Properties predicted by machine learning for materials that may not exist:

We ran ML-DFT (r2SCAN) on tetragonal ScFeSiC (space group P4/nmm) and found that its imaginary part of the interband dielectric function at 1 eV is 26.8.

We ran ML-DFT (r2SCAN) on monoclinic Pt$_{2}$Zn$_{6}$Ga (space group C2/m) and found that its imaginary part of the interband dielectric function at 1 eV is 33.5.

When trigonal La$_{2}$NiPt$_{3}$Ga$_{2}$ (space group P3m1) is calculated with ML-DFT (r2SCAN), the imaginary part of the interband dielectric function at 1 eV is 26.4.

We ran ML-DFT (r2SCAN) on Sr3Cu3Ge2 (space group Cmcm) and found that its imaginary part of the interband dielectric function at 1 eV is 21.5.

We ran ML-DFT (r2SCAN) on rhombohedral Mg$_{2}$Pd$_{3}$Ga (space group R$\bar{3}$m) and found that its imaginary part of the interband dielectric function at 1 eV is 41.1.

When orthorhombic Ti$_{2}$Ga$_{5}$Ge (space group Pbam) is calculated with ML-DFT (r2SCAN), the imaginary part of the interband dielectric function at 1 eV is 39.0.

We ran ML-DFT (r2SCAN) on Y2CoAu3Ga4 (space group P-4m2) and found that its imaginary part of the interband dielectric function at 1 eV is 35.7.

When cubic sodium tungsten bronze (NaWO$_{3}$) is calculated with ML-r²SCAN+U, the imaginary part of the interband dielectric function at 1 eV is 0.77.

We ran ML-DFT (r2SCAN) on orthorhombic EuRh$_{3}$GaCo (space group Cmcm) and found that its imaginary part of the interband dielectric function at 1 eV is 37.4.

When orthorhombic La$_{3}$Mg$_{4}$Ga$_{4}$ (space group Immm) is calculated with ML-DFT (r2SCAN), the imaginary part of the interband dielectric function at 1 eV is 29.1.

When Y3IrGe3 (space group C2/m) is calculated with ML-DFT (r2SCAN), the imaginary part of the interband dielectric function at 1 eV is 25.1.

We ran ML-r²SCAN+U on Cu6GaO8 (space group Fm-3m) and found that its imaginary part of the interband dielectric function at 1 eV is 6.2.

When monoclinic HfPd$_{8}$In$_{2}$ (space group C2/m) is calculated with ML-DFT (r2SCAN), the imaginary part of the interband dielectric function at 1 eV is 35.9.

We ran ML-DFT (r2SCAN) on CaAl6Zn4SiPd9 (space group Cmcm) and found that its imaginary part of the interband dielectric function at 1 eV is 39.8.

When orthorhombic Pd$_{7}$Ni$_{2}$Ag$_{3}$ (space group Fmmm) is calculated with ML-DFT (r2SCAN), the imaginary part of the interband dielectric function at 1 eV is 37.3.

We ran ML-DFT (r2SCAN) on tetragonal Hf$_{2}$AgAu (space group P4mm) and found that its imaginary part of the interband dielectric function at 1 eV is 15.0.

When Y2Pd6B (space group P4/mmm) is calculated with ML-DFT (r2SCAN), the imaginary part of the interband dielectric function at 1 eV is 24.8.

We ran ML-DFT (r2SCAN) on Zn7Al3 (space group C2/m) and found that its imaginary part of the interband dielectric function at 1 eV is 13.8.

We ran ML-DFT (r2SCAN) on tetragonal TiMnAg (space group P4/nmm) and found that its imaginary part of the interband dielectric function at 1 eV is 40.0.

When hexagonal Cr$_{5}$Si$_{3}$B (space group P6$_{3}$/mcm) is calculated with ML-DFT (r2SCAN), the imaginary part of the interband dielectric function at 1 eV is 33.7.

We ran ML-DFT (r2SCAN) on monoclinic Ba$_{3}$Fe$_{5}$Cu$_{2}$Ge$_{4}$P$_{2}$ (space group Cm) and found that its imaginary part of the interband dielectric function at 1 eV is 22.0.

We ran ML-DFT (r2SCAN) on cubic Ni$_{3}$Ge$_{4}$As$_{4}$Pt$_{21}$ (space group Fm$\bar{3}$m) and found that its imaginary part of the interband dielectric function at 1 eV is 43.5.

We ran ML-DFT (r2SCAN) on La2Ag4AlSn3 (space group P-4m2) and found that its imaginary part of the interband dielectric function at 1 eV is 20.9.

When Ca2Pt3AuMo4 (space group P-4m2) is calculated with ML-DFT (r2SCAN), the imaginary part of the interband dielectric function at 1 eV is 39.2.